Q: What does ML-DD-RSH-CAM with spin-orbit coupling give for GeSiSb2 (space group Cm)?
A: The estimated band gap is 0.91 eV.

Q: What does ML-DFT (r2SCAN) give for amorphous ZrAlTeOx (Zr:Al:Te = 64:31:5) (remark: a learned potential made the glass)?
A: The static relative permittivity εr is 18.9.

Task: estimate the ML-r²SCAN+rVV10 with HSE06 band edges result for a ZnCl2(100) [Pna21]/BiVO4(110) [C2/c] junction.
Answer: VBM of the film relative to the substrate -0.74 eV

Q: What does ML-DFT (r2SCAN) give for BeZn2N2(10-10) surface (space group P-3m1) (from the bulk band edges)?
A: The ionization energy is 3.98 eV.